Rough figures, taken from calculations and perturbed at random

[approximate HSE06] baddeleyite-type HfO2, Ca on Hf's site next to Sr on Hf's site (remark: the host may rearrange around Ca_Hf–Sr_Hf(0); the host may rearrange around Ca_Hf(0); the host may rearrange around Sr_Hf(0)): binding energy (positive if they attract) (between neutral defects) = 0.83 eV